A fitted model's guesses for real and hypothetical materials:

When a neutral Ba monovacancy (V$_{\mathrm{Ba}}$) in Ba$_2$SmMgN$_3$ (P-1, No. 2) (Ba-rich growth conditions) is calculated with ML-r²SCAN, the formation energy is 3.59 eV.

We ran ML-r²SCAN on a neutral Sr monovacancy (V$_{\mathrm{Sr}}$) in Sr$_3$Pd$_2$Rh$_3$ (P-62m, No. 189) (Sr-rich growth conditions) and found that its formation energy is 2.91 eV.

We ran ML-r²SCAN on a neutral Si monovacancy (V$_{\mathrm{Si}}$) in Zr$_5$Si$_4$ (Pnma, No. 62) (Si-rich growth conditions) and found that its formation energy is 3.26 eV.

We ran ML-r²SCAN on a neutral S monovacancy (V$_{\mathrm{S}}$) in Sn$_2$SeS (P2$_1$/m, No. 11) (S-rich growth conditions) and found that its formation energy is 2.52 eV.

When a neutral As vacancy in Al4Sb3As (P-43m) (As-rich) is calculated with ML-r2SCAN+rVV10, the formation energy is 4.42 eV.

When a neutral Sb vacancy in In3Ga3Bi2Sb2Te2 (P-3) (Sb-rich) is calculated with ML-r2SCAN+rVV10, the formation energy is 2.02 eV.

When a neutral Si monovacancy (V$_{\mathrm{Si}}$) in Cu$_2$BeSiTe$_4$ (I-42m, No. 121) (Si-rich growth conditions) is calculated with ML-r²SCAN, the formation energy is 1.42 eV.

We ran ML-r²SCAN on a neutral O monovacancy (V$_{\mathrm{O}}$) in CaHfTeO$_6$ (P312, No. 149) (O-rich growth conditions) and found that its formation energy is 3.08 eV.

We ran ML-r²SCAN on a neutral Ir vacancy in Mg2Al2IrRh (Cmmm) (Ir-rich) and found that its formation energy is 2.94 eV.

When a neutral S monovacancy (V$_{\mathrm{S}}$) in MnSc$_2$ZrS$_6$ (R3, No. 146) (S-rich growth conditions) is calculated with ML-r²SCAN, the formation energy is 4.08 eV.

When a neutral O vacancy in Pb3(AsO4)2 (P21/c) (O-rich) is calculated with ML-r2SCAN+U, the formation energy is 2.21 eV.

When a neutral Si monovacancy (V$_{\mathrm{Si}}$) in SiGe$_3$O$_8$ (Immm, No. 71) (Si-rich growth conditions) is calculated with ML-r2SCAN+U, the formation energy is 14.68 eV.

We ran ML-r²SCAN on a neutral La vacancy in La6Sb4O12Se3 (Fd-3m) (La-rich) and found that its formation energy is 7.96 eV.

When a neutral Al monovacancy (V$_{\mathrm{Al}}$) in Sc$_3$Al$_6$Ni$_2$Pd$_3$Au$_2$ (P2, No. 3) (Al-rich growth conditions) is calculated with ML-r²SCAN, the formation energy is 2.18 eV.

We ran ML-r²SCAN on a neutral N monovacancy (V$_{\mathrm{N}}$) in YSi$_5$N$_4$ (C2/m, No. 12) (N-rich growth conditions) and found that its formation energy is 3.56 eV.

We ran ML-r²SCAN on a neutral O monovacancy (V$_{\mathrm{O}}$) in SrSi$_2$O$_5$ (P-1, No. 2) (O-rich growth conditions) and found that its formation energy is 5.63 eV.

We ran ML-r2SCAN+rVV10 on a neutral S monovacancy (V$_{\mathrm{S}}$) in K$_2$In(HF$_2$)S$_2$ (C222$_1$, No. 20) (S-rich growth conditions) and found that its formation energy is 1.86 eV.

When a neutral Se monovacancy (V$_{\mathrm{Se}}$) in Ag$_8$MnSe$_6$ (Pmn2$_1$, No. 31) (Se-rich growth conditions) is calculated with ML-r²SCAN, the formation energy is 1.03 eV.

When a neutral Cu vacancy in AgCuGa2O4 (P-6m2) (Cu-rich) is calculated with ML-r²SCAN, the formation energy is 0.68 eV.

When a neutral S monovacancy (V$_{\mathrm{S}}$) in Y$_4$SbS$_2$ (Cmcm, No. 63) (S-rich growth conditions) is calculated with ML-r²SCAN, the formation energy is 4.90 eV.

We ran ML-r²SCAN on a neutral Zn monovacancy (V$_{\mathrm{Zn}}$) in RhIrZnAl (F-43m, No. 216) (Zn-rich growth conditions) and found that its formation energy is 2.38 eV.

When a neutral O monovacancy (V$_{\mathrm{O}}$) in Cu$_3$FeO$_3$ (Amm2, No. 38) (O-rich growth conditions) is calculated with ML-r2SCAN+U, the formation energy is 3.06 eV.

When a neutral S monovacancy (V$_{\mathrm{S}}$) in CsTlSn$_2$S$_3$ (C2, No. 5) (S-rich growth conditions) is calculated with ML-r2SCAN+rVV10, the formation energy is 2.10 eV.

When a neutral Ru monovacancy (V$_{\mathrm{Ru}}$) in Nb$_6$Ru$_5$Pt (C2/m, No. 12) (Ru-rich growth conditions) is calculated with ML-r²SCAN, the formation energy is 2.21 eV.